Surrogate-model predictions

[ML-hybrid DFT (HSE06)] HfZrO₄ in Pc, monoclinic, In(Hf)–N(O) complex, ordered alloy phase: binding energy of the complex for neutral pair from neutral constituents (positive = bound) = 1.7 eV
[ML-hybrid DFT (HSE06)] InP in F-43m, Sc migration by the interstitial mechanism, zinc-blende, charge +1: migration barrier = 1.26 eV
[surrogate hybrid DFT (HSE06)] CdTe, B(Cd)–Ta(Cd) complex: binding energy of the complex for (B(Cd)-Ta(Cd))²⁺ from B(Cd)⁺ + Ta(Cd)⁺ (positive = bound) = -0.17 eV
[ML-predicted hybrid DFT (HSE06)] zircon (ZrSiO₄), Vac(Si)–Vac(Si) complex: binding energy of the complex for (Vac(Si)-Vac(Si))⁵⁻ from Vac(Si)⁴⁻ + Vac(Si)⁻ (positive = bound) = -0.36 eV
[ML-estimated hybrid DFT (HSE06)] zinc-blende ZnSe in F-43m, B on Zn's site next to B on Zn's site: binding energy of the complex for Fermi energy at the conduction band edge (positive = bound) = 0.97 eV
[ML-estimated hybrid DFT (HSE06)] 4H-SiC in P6₃mc, hexagonal, Pt(Si)–Vac(Si) complex: binding energy of the complex for neutral pair from neutral constituents (positive = bound) = 1.04 eV
[ML-predicted hybrid DFT (HSE06)] diamond-cubic Ge in Fd-3m, interstitial F next to interstitial Na: binding energy of the complex for Fermi energy at mid-gap (positive = bound) = 0.53 eV
[ML-estimated hybrid DFT (HSE06)] cubic Sc₂O₃, Liᵢ–Niᵢ complex: binding energy of the complex for (Liᵢ-Niᵢ)⁺ from Liᵢ⁺ + Niᵢ⁰ (positive = bound) = 0.23 eV
[estimated hybrid DFT (HSE06)] 2H-MoS2 in P63/mmc, Br on S's site next to Re on Mo's site: binding energy of the complex for Fermi energy at the valence band edge (positive = bound) = -0.63 eV
[ML-predicted hybrid DFT (HSE06)] A-La₂O₃, Al(La)–Zn(La) complex: binding energy of the complex for (Al(La)-Zn(La))⁻ from Al(La)⁰ + Zn(La)⁻ (positive = bound) = 0.28 eV
[ML-predicted hybrid DFT (HSE06)] GaP, diffusion of interstitial sulfur, +2 charge state: migration barrier = 1.49 eV
[ML-hybrid DFT (HSE06)] β-Si₃N₄, La(Si)–Nb(Si) complex (remark: shallow levels aren't counted): (0/+) donor level above the valence band = 0.79 eV
[estimated hybrid DFT (HSE06)] cubic diamond (C), Ge(C)–Vac(C) complex: binding energy of the complex for (Ge(C)-Vac(C))²⁻ from Ge(C)⁰ + Vac(C)²⁻ (positive = bound) = 8.46 eV
[surrogate hybrid DFT (HSE06)] HfSiO4 in I41/amd, F on O's site next to Nb on Hf's site: binding energy of the complex for (F(O)-Nb(Hf))⁺ from F(O)⁺ + Nb(Hf)⁰ (positive = bound) = 0.15 eV
[estimated hybrid DFT (HSE06)] GaN, Li(Ga)–Oᵢ complex (remark: shallow levels aren't counted): (+/2+) double donor level above the valence band = 0.02 eV
[ML-predicted hybrid DFT (HSE06)] GaSb, Crᵢ–Niᵢ complex: binding energy of the complex for Fermi energy at the conduction band edge (positive = bound) = 0.26 eV
[surrogate hybrid DFT (HSE06)] bixbyite In2O3 in Ia-3, Mo on In's site next to interstitial Cr (remark: shallow levels aren't counted): (+/2+) double donor level above the valence band = 2.18 eV
[estimated hybrid DFT (HSE06)] α-quartz SiO₂, As(Si)–P(O) complex (remark: shallow levels aren't counted): (0/+) donor level above the valence band = 2.57 eV
[ML-estimated hybrid DFT (HSE06)] α-Al₂O₃, Ba(Al)–Y(Al) complex: binding energy of the complex for Fermi energy at mid-gap (positive = bound) = 0.25 eV
[ML-predicted hybrid DFT (HSE06)] GaAs, Hf(Ga)–P(Ga) complex: binding energy of the complex for neutral pair from neutral constituents (positive = bound) = 0.34 eV
[ML-estimated DFT (r2SCAN)] TaN in P6̄m2, hexagonal, nitrogen-vacancy-assisted migration of nitrogen-site titanium, WC-type: migration barrier = 4.69 eV
[surrogate hybrid DFT (HSE06)] beta-Ga₂O₃, Sn(Ga)–Nᵢ complex: binding energy of the complex for neutral pair from neutral constituents (positive = bound) = 1.9 eV
[ML-hybrid DFT (HSE06)] zinc-blende ZnS, F(S)–Sn(Zn) complex (remark: shallow levels aren't counted): (+/3+) transition level above the valence band = 0.97 eV
[estimated hybrid DFT (HSE06)] AlN, Sn(Al)–Y(Al) complex: binding energy of the complex for (Sn(Al)-Y(Al))⁻ from Sn(Al)⁻ + Y(Al)⁰ (positive = bound) = 0.29 eV